Estimated by a model fitted to DFT

| formula | symmetry | case | method | remark | result |
|---|---|---|---|---|---|
| wurtzite gallium nitride | P6_3mc | Mo_Ga–Ge_Ga center | estimated HSE06 | shallow levels aren't counted | (3+/2+) level relative to the valence band maximum 1.07 eV |
| HfO2 (hafnium oxide) | Pca2_1 | Sr_Hf–Al_Hf center | ML-estimated HSE06 | - | binding energy Eb (neutral pair from neutral constituents, positive means attraction) 1.45 eV |
| ZrSiO4 | I41/amd | I on O's site next to interstitial vanadium (V, which isn't a vacancy) | ML-estimated HSE06 | - | binding energy Eb ((I_O–vanadium_i)^{1-} formed from I_O^{1-} + vanadium_i^{0}, positive means attraction) 1.11 eV |
| ordered Hf0.5Zr0.5O2 | Pc | V_O–W_Hf center, ordered alloy phase | ML-HSE06 | - | binding energy Eb ((W_Hf–V_O)^{4+} formed from W_Hf^{2+} + V_O^{2+}, positive means attraction) -0.09 eV |
| wurtzite aluminum nitride | - | C_i–La_Al center | estimated HSE06 | - | binding energy Eb ((La_Al–C_i)^{4+} formed from La_Al^{0} + C_i^{4+}, positive means attraction) 0.93 eV |
| zinc-blende ZnTe | - | Cd_Zn–Cd_Zn center | ML-predicted HSE06 | - | binding energy Eb (neutral pair from neutral constituents, positive means attraction) 0.03 eV |
| 4H-silicon carbide | P6_3mc | interstitial indium (In_i) diffusion, charge state +3 | ML-estimated r2SCAN | - | migration barrier 2.14 eV |
| monoclinic zirconia | - | Cu_i–C_O center | surrogate HSE06 | shallow levels aren't counted | (7+/5+) level relative to the valence band maximum 2.27 eV |
| cuprite cuprous oxide | Pn-3m | interstitial cobalt (Co_i) diffusion, charge state 0 | surrogate HSE06 | - | migration barrier 0.47 eV |
| zinc-blende gallium arsenide | F-43m | Ti_Ga–Ti_Ga center | ML-estimated HSE06 | shallow levels aren't counted | (2+/1+) level relative to the valence band maximum 0.33 eV |
| zinc-blende CdTe | F-43m | P on Cd's site next to interstitial O | ML-predicted HSE06 | shallow levels aren't counted | (1+/1-) level relative to the valence band maximum 1.32 eV |
| α-SnO | P4/nmm | Mg on Sn's site next to Mg on Sn's site | surrogate HSE06 | - | binding energy Eb ((Mg_Sn–Mg_Sn)^{0} formed from Mg_Sn^{0} + Mg_Sn^{0}, positive means attraction) 0.23 eV |
| cubic yttrium oxide | - | In_Y–Ga_Y center | ML-HSE06 | - | binding energy Eb (neutral pair from neutral constituents, positive means attraction) 0.2 eV |
| hexagonal lanthanum oxide | P-3m1 | Ga_La–Ca_La center | estimated HSE06 | - | binding energy Eb ((Ca_La–Ga_La)^{1-} formed from Ca_La^{1-} + Ga_La^{0}, positive means attraction) 0.14 eV |
| InGaZnO4 (IGZO) | P2/m | Sn_Ga–Sc_Zn center, ordered alloy phase | estimated HSE06 | - | binding energy Eb (p-type limit, EF = Ev, positive means attraction) -0.28 eV |
| Ge | Fd-3m | P migration by the interstitial mechanism, diamond-cubic, charge +1 | ML-predicted r2SCAN | - | migration barrier 0.47 eV |